Machine-learning estimates, not calculations

ML-DFT-HSE06 run on wurtzite zinc(II) oxide, Ag incorporated on the Zn sublattice next to Ca incorporated on the Zn sublattice finished: binding energy for Ag_Zn× + Ca_Zn× -> (Ag_Zn-Ca_Zn)× (isolated defects minus complex) = 0.1 eV
estimated DFT-HSE06 run on bixbyite In2O3 in Ia-3, Be on In's site next to Lu on In's site (remark: shallow levels aren't counted) finished: transition level ε(+/0) measured from the VBM = 0.9 eV
ML-predicted DFT-r2SCAN run on tetragonal zirconium oxide in P4₂/nmc, migration of the Pt interstitial, neutral finished: migration barrier = 1.52 eV
ML-DFT-r2SCAN run on diamond-cubic silicon in Fd-3m, migration of the Pt interstitial, +1 charge state finished: migration barrier = 0.37 eV